Values estimated by a neural network for known or invented materials (not simulated directly):

a-Ge–Y–Sc–Ta–O–N (14 at.% Ge, 11.1 at.% Y, 5.8 at.% Sc, 5 at.% Ta, 60.2 at.% O and 3.8 at.% N); an ML model of a learned potential; density 4.97 g/cm^3